Surrogate-model predictions

monoclinic ZrO2 (P21/c), Sc on Zr's site next to a vacancy of Zr | ML-predicted hybrid DFT (HSE06) (remark: shallow levels aren't counted) | E(-/2-) - E_VBM: 2.14 eV
monoclinic HfO2 (P21/c), Na on Hf's site next to S on O's site | ML-estimated hybrid DFT (HSE06) (remark: shallow levels aren't counted) | E(5+/3+) - E_VBM: 1.15 eV
α-quartz SiO2 (P3221), P on Si's site next to interstitial Cu | ML-predicted hybrid DFT (HSE06) (remark: shallow levels aren't counted) | E(0/2-) - E_VBM: 7.15 eV
ordered Hf0.5Zr0.5O2 (Pc), Y–N complex (Y_Zr–N_i), ordered alloy structure | ML-predicted hybrid DFT (HSE06) (remark: shallow levels aren't counted) | E(3+/2+) - E_VBM: 0.65 eV